Surrogate-model predictions

surrogate r2SCAN+rVV10 gives a film of rhombohedral Sr2NI(11-20) on orthorhombic Ca2Ge(001) a work of separation of 0.8 J/m².

surrogate r2SCAN+rVV10 gives a film of cubic TiC(100) on half-Heusler ZrCoBi(100) (remark: this method failed a lab check: work of separation) a work of separation of 2 J/m².

surrogate r2SCAN+rVV10 predicts that Fm-3m ThGe(100) on P63/mmc Cd(10-11) has a work of separation of 1.5 J/m².

surrogate r2SCAN+rVV10 predicts that P4/nmm SrHCl(001) on I-42m Cu2ZnGeSe4(001) has a work of separation of 0.4 J/m².

surrogate r2SCAN+rVV10 gives a film of tetragonal Hf2Si(211) on cubic HfC(100) a work of separation of 2.6 J/m².

surrogate r2SCAN+rVV10 predicts that Im-3m W(111) on F-43m CdSe(111)A (remark: this method failed a lab check: work of separation) has a work of separation of 2.3 J/m².

surrogate r2SCAN+rVV10 predicts that a film of cubic HfRu(111) on L12 ThRh3(111) has a work of separation of 3.9 J/m².

surrogate r2SCAN+rVV10 predicts that TiN(001)/scheelite-structured PbWO4(001) (remark: this method failed a lab check: a work of adhesion's change between two substrates) has a work of separation of 1.2 J/m².

surrogate r2SCAN+rVV10 gives Y(0001)/β-NaFeO2-structured LiGaO2(010) (remark: this method failed a lab check: a work of adhesion's change between two substrates) a work of separation of 2.7 J/m².

surrogate r2SCAN+rVV10 predicts that CuZn(110) on NaTaO3(010) (orthorhombic perovskite structure) (remark: this method failed a lab check: a work of adhesion's change between two substrates) has a work of separation of 0.6 J/m².

surrogate r2SCAN+rVV10 predicts that a film of β-W(100) on rhombohedral BaGeF6(10-10) (remark: this method failed a lab check: work of separation) has a work of separation of 0.9 J/m².

surrogate r2SCAN+rVV10 predicts that a film of orthorhombic Zr3AlN(021) on orthorhombic Na2PtO2(011) (remark: this method failed a lab check: work of separation) has a work of separation of 1 J/m².

surrogate r2SCAN+rVV10 gives a film of trigonal Ag2F(10-10) on perovskite Ti3AlC(110) a work of separation of 4.1 J/m².

surrogate r2SCAN+rVV10 predicts that a film of cubic Ni3Ge(100) on tetragonal Sr2ZnN2(001) (remark: this method failed a lab check: work of separation) has a work of separation of 1.8 J/m².

surrogate r2SCAN+rVV10 predicts that Pm-3m FeCo(110) on I41/amd Mo2N(100) has a work of separation of 3.9 J/m².

surrogate r2SCAN+rVV10 gives a film of B2 HoRh(100) on rhombohedral MoB2(10-14) a work of separation of 3.8 J/m².